Predictions of a model fitted to DFT for possibly hypothetical materials (not first-principles results).

When strontium phosphide (Sr₆P₅) [P4̄2₁c, #114] is calculated with ML-r2SCAN+rVV10, the plasma frequency is 1.3 eV.
When Ag₂In₂Se₃S [C2, #5] is calculated with ML-DD-RSH-CAM with spin-orbit coupling, the estimated band gap Eg is 1.5 eV.
When an a-Si₀.₈Tm₀.₂O₀.₇₆N₀.₇₆/GaN gate stack is calculated with ML-r2SCAN with hybrid band edges (remark: a learned potential made the glass; this method failed a lab check; 4f levels left out), the conduction-band offset ΔEc (Si₀.₈Tm₀.₂O₀.₇₆N₀.₇₆ minus GaN) is 2.6 eV.
When Os3Au on amorphous HfO2 is calculated with ML-r²SCAN (remark: a learned potential made the glass), the ideal work of separation with unrelaxed surfaces is 1.2 J m⁻².
When PbZrO₃/LaAl₀.₅Y₀.₅O₃ on PrScO₃(001) is calculated with an ML model of a dielectric-dependent hybrid+SOC (remark: this method failed a lab check), the band offset VBM(PbZrO₃) − VBM(LaAl₀.₅Y₀.₅O₃) is 0.9 eV.
When amorphous Hf–Zr–La–O (19.5 at.% Hf, 9.9 at.% Zr, 4.8 at.% La and 65.9 at.% O) is calculated with ML-r2SCAN+rVV10 (remark: a learned potential made the glass), the elastic modulus is 132 GPa.
We ran ML-r²SCAN on the (101) surface of CsAgF4 [C2/m] and found that its ionisation energy is 7.8 eV.
We ran ML-r2SCAN+rVV10 on bilayer ZrSe5 (remark: this method failed a lab check) and found that its separation energy per unit area is 0.27 J m⁻².